Machine-learning estimates, not calculations

Formula, Space group, System, Method, Remark, Result
hexagonal La2O3, P-3m1, interstitial Be next to interstitial F, ML-DFT-HSE06, shallow levels aren't counted, transition level (+/-) above E_v 4.17 eV
ferroelectric orthorhombic HfO2, -, N_O–In_Hf, ML-estimated DFT-HSE06, shallow levels aren't counted, transition level (4+/3+) above E_v 1.22 eV
4H-CSi, P6_3mc, complex formed by the vanadium interstitial and the Be interstitial, surrogate DFT-HSE06, shallow levels aren't counted, transition level (4+/3+) above E_v 0.32 eV
cubic SZn, -, Cu_i–Ge_Zn, surrogate DFT-HSE06, shallow levels aren't counted, transition level (3+/+) above E_v 1.06 eV
m-O2Zr, -, Re_Zr–Fe_Zr, ML-estimated DFT-HSE06, shallow levels aren't counted, double acceptor level (-/2-) above E_v 4.09 eV
HfSiO4, I41/amd, C on O's site next to Na on Hf's site, surrogate DFT-HSE06, shallow levels aren't counted, transition level (3-/5-) above E_v 4.99 eV
h-BN, P63/mmc, Na on B's site next to a vacancy of B, surrogate DFT-HSE06, shallow levels aren't counted, acceptor level (0/-) above E_v 1.85 eV
GaInO4Zn, P2/m, "Li_Zn–Ca_Ga, alloy in an ordered configuration", ML-predicted DFT-HSE06, shallow levels aren't counted, donor level (+/0) above E_v 0.43 eV
HfZrO4, Pc, "P on O's site next to interstitial Li, an ordered alloy", ML-predicted DFT-HSE06, shallow levels aren't counted, transition level (2+/0) above E_v 2.48 eV
alpha-quartz GeO2, P3_121, Be_i–Va_O, surrogate DFT-HSE06, shallow levels aren't counted, transition level (2+/0) above E_v 4.35 eV
bixbyite O3Y2, -, Li_i–Va_Y, ML-DFT-HSE06, shallow levels aren't counted, transition level (+/2-) above E_v 1.42 eV
MgO, Fm-3m, F on O's site next to Se on O's site, surrogate DFT-HSE06, shallow levels aren't counted, triple donor level (3+/2+) above E_v 0.42 eV
diamond (C), -, Va_C–Ge_C, ML-estimated DFT-HSE06, shallow levels aren't counted, acceptor level (0/-) above E_v 1.85 eV
Si, -, Ni_i–Au_Si, estimated DFT-HSE06, shallow levels aren't counted, donor level (+/0) above E_v 0.2 eV
beta-N4Si3, -, Va_Si–Hf_Si, ML-estimated DFT-HSE06, shallow levels aren't counted, transition level (3-/4-) above E_v 3.27 eV
wurtzite GaN, P63mc, Li on Ga's site next to N on Ga's site, ML-DFT-HSE06, shallow levels aren't counted, acceptor level (0/-) above E_v 1.79 eV
alpha-Al2O3, R-3c, Sc_Al–Ga_Al, ML-DFT-HSE06, shallow levels aren't counted, donor level (+/0) above E_v 0.28 eV
AsGa, -, Zn_Ga–Cl_As, estimated DFT-HSE06, shallow levels aren't counted, transition level (+/-) above E_v 1.28 eV
wurtzite AlN, P63mc, Mg on Al's site next to interstitial C, estimated DFT-HSE06, shallow levels aren't counted, triple acceptor level (2-/3-) above E_v 4.49 eV
beta-Ga2O3, C2/m, Al on Ga's site next to N on O's site, ML-estimated DFT-HSE06, shallow levels aren't counted, acceptor level (0/-) above E_v 2.51 eV
ceria (CeO2), Fm-3m, K on Ce's site next to interstitial Mn, ML-estimated DFT-HSE06, shallow levels aren't counted, acceptor level (0/-) above E_v 2.41 eV
N2OSi2, Cmc2_1, Be_i–Ti_Si, ML-predicted DFT-HSE06, shallow levels aren't counted, double donor level (2+/+) above E_v 2.63 eV
bixbyite In2O3, Ia-3, Na on In's site next to Sn on In's site, surrogate DFT-HSE06, shallow levels aren't counted, acceptor level (0/-) above E_v 0.73 eV
TeZn, -, Sr_Zn–Li_Zn, ML-estimated DFT-HSE06, shallow levels aren't counted, acceptor level (0/-) above E_v 0.09 eV